Estimated by a model fitted to DFT

{"formula": "Sr2TiO4 (001) [I4/mmm] covered by NiGe (001) [Pnma]", "xc": "ML-estimated r2SCAN+rVV10", "remark": "this method failed a lab check: work of separation", "interface separation energy [J m-2]": 0.96}
{"formula": "Pt (110) [Fm-3m] covered by YB2 (11-20) [P6/mmm]", "xc": "ML-estimated r2SCAN+rVV10", "interface separation energy [J m-2]": 5.35}
{"formula": "ZnCr2O4 (111) [Fd-3m] covered by BaAg2 (011) [Imma]", "xc": "ML-estimated r2SCAN+rVV10", "remark": "this method failed a lab check: work of separation", "interface separation energy [J m-2]": 1.8}
{"formula": "Ge (111) [Fd-3m] covered by Nb5N6 (0001) [P6_3/mcm]", "xc": "ML-estimated r2SCAN+rVV10", "remark": "this method failed a lab check: work of separation", "interface separation energy [J m-2]": 2.17}
{"formula": "Pt (110) [Fm-3m] covered by Fe4N (100) [Pm-3m]", "xc": "ML-estimated r2SCAN+rVV10", "interface separation energy [J m-2]": 5.9}
{"formula": "YOF (01-12) [R-3m] covered by Cu2S (102) [P4_32_12]", "xc": "ML-estimated r2SCAN+rVV10", "interface separation energy [J m-2]": 0.72}
{"formula": "P-62m TaN(11-20) on P4/mmm TaRu(101)", "xc": "ML-estimated r2SCAN+rVV10", "interface separation energy [J m-2]": 4.04}
{"formula": "Co2MnAl (100) [Fm-3m] covered by Ca (111) [Fm-3m]", "xc": "ML-estimated r2SCAN+rVV10", "interface separation energy [J m-2]": 2.54}
{"formula": "Pm-3m MgAg(110) on P-3m1 SnS2(0001)", "xc": "ML-estimated r2SCAN+rVV10", "remark": "this method failed a lab check: work of separation", "interface separation energy [J m-2]": 1.22}
{"formula": "SnF3 (100) [Fm-3m] covered by AgScO2 (01-12) [R-3m]", "xc": "ML-estimated r2SCAN+rVV10", "interface separation energy [J m-2]": 0.93}
{"formula": "VTc (111) [Pm-3m] covered by FePt (001) [P4/mmm]", "xc": "ML-estimated r2SCAN+rVV10", "interface separation energy [J m-2]": 4.79}
{"formula": "R-3m KLaO2(10-14) on P42/mnm ZnF2(100)", "xc": "ML-estimated r2SCAN+rVV10", "interface separation energy [J m-2]": 0.66}
{"formula": "P63/mmc YCuO2(11-20) on Ibam SiSe2(010)", "xc": "ML-estimated r2SCAN+rVV10", "interface separation energy [J m-2]": 0.42}
{"formula": "Pm-3n Cr3Si(100) on Im-3m W(110)", "xc": "ML-estimated r2SCAN+rVV10", "interface separation energy [J m-2]": 5.1}
{"formula": "GeO2 (110) [P4_2/mnm] covered by LiPd (10-10) [P-6m2]", "xc": "ML-estimated r2SCAN+rVV10", "remark": "this method failed a lab check: work of separation", "interface separation energy [J m-2]": 1.7}
{"formula": "Fm-3m Co(100) on P-3m1 Ti2O(01-11)", "xc": "ML-estimated r2SCAN+rVV10", "interface separation energy [J m-2]": 4.07}
{"formula": "P63/m Ti3Se4(10-10) on P21/c MoO2(10-1)", "xc": "ML-estimated r2SCAN+rVV10", "interface separation energy [J m-2]": 1.73}
{"formula": "NbIr3 (100) [Pm-3m] covered by LaMg (100) [Pm-3m]", "xc": "ML-estimated r2SCAN+rVV10", "interface separation energy [J m-2]": 4.24}
{"formula": "P63/mmc Hf2S(10-10) on Fm-3m ThN(111)", "xc": "ML-estimated r2SCAN+rVV10", "interface separation energy [J m-2]": 2.29}
{"formula": "SrTiO3 (110) [Pm-3m] covered by SrSn (111) [Cmcm]", "xc": "ML-estimated r2SCAN+rVV10", "remark": "this method failed a lab check: work of separation", "interface separation energy [J m-2]": 1.32}
{"formula": "Sn2S3 (001) [Pnma] covered by TaNi2 (110) [I4/mmm]", "xc": "ML-estimated r2SCAN+rVV10", "remark": "this method failed a lab check: work of separation", "interface separation energy [J m-2]": 2.5}
{"formula": "Ti (0001) on top of TiO2 (001) (anatase type)", "xc": "ML-estimated r2SCAN+rVV10", "remark": "this method failed a lab check: a work of adhesion's change between two substrates", "work of interfacial separation per unit area [J m-2]": 3.25}
{"formula": "Cr2O3 (0001) [R-3c] covered by CdSe (111)A [F-43m]", "xc": "ML-estimated r2SCAN+rVV10", "interface separation energy [J m-2]": 0.79}
{"formula": "ZrSi2 (021) [Cmcm] covered by AcH2 (111) [Fm-3m]", "xc": "ML-estimated r2SCAN+rVV10", "interface separation energy [J m-2]": 1.78}